Estimates from a network trained on simulations (not first-principles results).

At the ML-r2SCAN+rVV10 level, the Au(110)/1L arsenene contact shows an ideal work of separation (unrelaxed) of 1.00 J m-2.
At the ML-hybrid DFT (HSE06) level, YHfMo<sub>5</sub>O<sub>12</sub> (space group Cmmm, #65) (remark: without LO-TO splitting) shows a highest-frequency Γ mode without LO–TO splitting of 753 cm-1.
According to ML-r2SCAN+rVV10, amorphous Si64H36 at 2.604 g/cm³ (remark: a learned potential made the glass) has a Young's modulus of 130 GPa.
At the ML-r2SCAN+rVV10 level, Ca<sub>5</sub>Cd<sub>5</sub>Sb<sub>4</sub>Te<sub>4</sub> (space group R3m, #160) shows a K<sub>0</sub> of 43.6 GPa.
According to ML-r2SCAN+rVV10, orthorhombic K<sub>2</sub>PtS<sub>2</sub>(001)/cubic C(110) (remark: this method failed a lab check) has a work of separation W<sub>sep</sub> of 0.51 J m-2.
At the ML-r2SCAN+rVV10 with HSE06 band edges level, cubic K<sub>2</sub>O(110) on top of cubic MgS(100) shows a VBM of K<sub>2</sub>O relative to MgS of -0.22 eV.
At the ML-DFT (r2SCAN) level, Sr<sub>3</sub>Sc<sub>2</sub>ZrO<sub>8</sub> (space group P-3m1, #164) shows a hole mass of 3.2 m₀.
According to ML-DFT (r2SCAN), Ba<sub>2</sub>Ca(BO<sub>3</sub>)<sub>2</sub> (space group R-3m, #166) (at 300 K) has a κ<sub>lat</sub> without phonon-isotope scattering of 1.93 W/m-K.
At the ML-DFT (r2SCAN) level, amorphous Al51Si25Sc19Mg5 oxynitride with 13% N (remark: a learned potential made the glass) shows an estimated energy gap including band tails of 3.52 eV.
According to ML-hybrid DFT (HSE06), the (150) facet of PbP<sub>2</sub>N<sub>4</sub> (space group Cmm2, #35) (from the bulk band edges) has an ionization energy of 6.38 eV.
At the ML-hybrid DFT (HSE06) level, the (001) facet of alluaudite Na<sub>2</sub>MnFe<sub>2</sub>(PO<sub>4</sub>)<sub>3</sub> (from the bulk band edges) shows an ionization energy of 5.65 eV.
At the ML-HSEsol level, TbB<sub>3</sub>O<sub>6</sub> (terbium metaborate) (space group Pmn2<sub>1</sub>, #31) (remark: 4f levels left out) shows an estimated bandgap of 7.59 eV.
At the ML-r2SCAN+rVV10 level, the (001) surface of LiYBeBi2Te6 (space group Cmcm) shows a surface energy per unit area of 0.37 J m-2.
According to ML-hybrid DFT (HSE06), K<sub>6</sub>AlPbO<sub>8</sub> (space group I-42m, #121) has an ε<sub>∞</sub> of 2.78.
According to ML-r2SCAN+rVV10, a-TaNbON (28 at.% Ta, 5.3 at.% Nb, 33.3 at.% O and 33.3 at.% N) (remark: a learned potential made the glass) has a mass density (ρ) of 8.33 g/cc.
According to ML-r2SCAN+rVV10, bilayer NbTcTe4 (remark: this method failed a lab check) has an ideal work of separation of 0.348 J m-2.